# Properties predicted by machine learning for known or invented materials

- Mg₃TeO₆ in No. 148, Mn_Mg: ML-DD-RSH-CAM (remark: further charges may be stable) (+/0) defect level above the top of the valence band 3.18 eV
- strontium molybdenum nitride (Sr₅Mo₂N₇) in No. 2, C_N: ML-r²SCAN with HSE06 band edges (remark: further charges may be stable) (+/0) defect level above the top of the valence band 0.22 eV
- rhodium oxide (Rh₂O₃) in No. 60, N_O: ML-hybrid DFT (HSE06) (remark: further charges may be stable) (+/0) defect level above the top of the valence band 0.28 eV
- BiCuO$_{2}$ in P2$_{1}$/m, no. 11, Dy incorporated on the Cu sublattice: ML-hybrid DFT (HSE06) (remark: further charges may be stable; 4f levels left out) (+/0) defect level above the top of the valence band 1.82 eV
- Ca-Mg-Bi compound CaMg₂Bi₂ in No. 164, V_Bi: ML-hybrid DFT (HSE06) (remark: further charges may be stable) (+/0) defect level above the top of the valence band 0.85 eV
- strontium chromium nitride (Sr₂CrN₃) in No. 2, Sr_N: ML-hybrid DFT (HSE06) (remark: further charges may be stable) (+/0) defect level above the top of the valence band 1.08 eV
- CuPN2 in I-42d, interstitial Mg: ML-r²SCAN with HSE06 band edges (remark: further charges may be stable) (+/0) defect level above the top of the valence band 2.71 eV
- LaGa3O6 in P21/c, Si on Ga's site: ML-hybrid DFT (HSE06) (remark: further charges may be stable) (+/0) defect level above the top of the valence band 4.89 eV